Estimated by a model fitted to DFT

monoclinic ZrO2, extra Fe atom between lattice sites as a nearest neighbour of Cl on the O sublattice / ML-HSE06 / binding energy, neutral complex from neutral partners 0.45 eV
alpha-quartz SiO2 (space group P3221), H interstitial adjacent to one K atom in place of a host Si atom / surrogate HSE06 / charge-conserving binding energy for K_Si(-3) + H_i(+1) → K_Si–H_i(-2) 4.27 eV